barium(110) in contact with niobium disilicide (0001) (C40 type) by ML-r²SCAN+rVV10 (remark: this method failed a lab check) -> W_sep 1.7 J/m2
monoclinic BaSrGe₄O₁₀ (C2/c, #15) by ML-r2SCAN -> optical permittivity ε_opt 3.2
β-Al₀.₅Ga₁.₅O₃/β-Al₀.₅In₀.₅GaO₃ heterojunction grown on β-Ga₂O₃(010) by an ML model of a dielectric-dependent hybrid + SOC (remark: this method failed a lab check) -> barrier height for electrons going from β-Al₀.₅Ga₁.₅O₃ to β-Al₀.₅In₀.₅GaO₃ -0.6 eV
rhombohedral Nb₂ZrSiB₄ (R3̄m, #166) by ML-PBEsol -> compression modulus 237 GPa